ML-r2SCAN gives WOsBe (space group Ima2) a heat of formation of -0.15 eV/atom.